However they are worded, all statements below give machine-learned estimates of the named method's results, not calculations or measurements. Some random noise has been added.

The segregation energy (dopant energy at the best interface site minus that inside the semiconductor) for Co at an interstitial site sitting between the In film and the Ge(110) surface (remark: an idealized interface), according to surrogate r2SCAN, is -2.2 eV.
At the surrogate r2SCAN level, the dopant segregation energy (best interface site relative to the semiconductor interior, negative if the interface is preferred) for the amorphous Sc0.6La0.4O1.5/Si(001) interface with the H interstitial (remark: an idealized interface; a learned potential made the glass) is about -1.50 eV.
Result for a substitutional Be atom at the interface that SiGe(110) forms with Mo (remark: an idealized interface), surrogate r2SCAN level, solute segregation energy (energy with the dopant at its preferred interface site less that with it in the semiconductor): about -0.8 eV.
Note on a single Mg atom replacing Si at the junction of amorphous Al2Ti2O7 and Si(001) (remark: an idealized interface; a learned potential made the glass): energy of segregation (dopant at the optimal interface site minus dopant in the semiconductor) with surrogate r2SCAN is -3.2 eV.
The surrogate r2SCAN prediction for the energy of segregation (dopant at the optimal interface site minus dopant in the semiconductor) of vanadium at an interstitial site at the boundary between Si(001) and a film of WSi2 (remark: an idealized interface) is -2.3 eV.
